crystal	symmetry	system	theory	remark	result
ZnSb2P5	R-3m	-	ML-r2SCAN+rVV10	-	bulk modulus 43.9 GPa
cadmium in palladium at 700 K	-	-	ML-r²SCAN	-	free energy of solute segregation to grain boundaries -0.14 eV
GaPSb (6.25% Sb)–AlGaP (81.25% Al) heterointerface on GaP(110)	-	-	ML-HSE06 + spin-orbit coupling	this method failed a lab check	VBO (GaP0.9375Sb0.0625 − Al0.8125Ga0.1875P) 0.74 eV
C11H8Cl2As2OS	No. 2	-	ML-r2SCAN+rVV10	-	ΔHf -0.10 eV atom⁻¹
MoRu2Cu	Fm-3m	Ru and Cu on each other's sites, charge: 0	ML-r²SCAN	-	defect formation energy E_form of a closely spaced antisite pair 0.08 eV
KNa5AlP3	C2/m	-	ML-HSE06	-	predicted bandgap 1.67 eV
HgCaTe2	R3m	Ca and Hg on each other's sites, charge: 0	ML-r2SCAN+rVV10	-	defect formation energy E_form of a closely spaced antisite pair 1.02 eV
Ir3Co4	No. 2	-	ML-r²SCAN	-	ΔHf 0.05 eV atom⁻¹
Mn2YCP (151) surface	No. 63	-	ML-r²SCAN	-	WF 3.59 eV
InAlAs (87.5% In)–GaAs0.3125P0.1875Sb0.5 heterointerface on InP(001)	-	-	ML-HSE06 + spin-orbit coupling	this method failed a lab check	VBO (In0.875Al0.125As − GaAs0.3125P0.1875Sb0.5) -0.31 eV
BiNa3Se3	No. 62	Na interstitial	ML-HSE06	further charges may be stable	transition level ε(+1/0) measured from the VBM 2.12 eV
71.3HfO2·17TiO2·6.4Sc2O3·5.3SiO2 glass	-	-	ML-r²SCAN	a learned potential made the glass	static k value 19.5
MoTi2F7 (001) surface	No. 4	-	ML-r2SCAN+U	-	valence band maximum below the vacuum level 4.91 eV
bilayer CoSb2O3Br2	-	-	ML-r2SCAN+rVV10	this method failed a lab check	work of separation 0.251 J/m²
MgCu3PW6O19	No. 1	-	ML-HSE06	-	predicted bandgap 1.93 eV
GaVRhTi	No. 119	-	ML-r²SCAN	-	unscreened plasma frequency 1.34 eV